Estimates for ideal, clean interfaces

Formula & Method & Remark & Work of separation [J/m²] \\
\hline
C2/m TaTe$_{2}$(20$\bar{1}$)/P6$_{3}$/mmc CaIn$_{2}$P$_{2}$(0001) & estimated r2SCAN+rVV10 & this method failed a lab check: work of separation & 0.98 \\
Pnma Co$_{2}$Si(101)/F$\bar{4}$3m Li$_{2}$AgSb(110) & estimated r2SCAN+rVV10 & this method failed a lab check: work of separation & 2.09 \\
P2$_{1}$3 PdGa(100)/Pm$\bar{3}$m SrMg(100) & estimated r2SCAN+rVV10 & - & 2.13 \\
Au(001) on ThO2(111) (fluorite structure) & estimated r2SCAN+rVV10 & this method failed a lab check: a work of adhesion's change between two substrates & 0.81 \\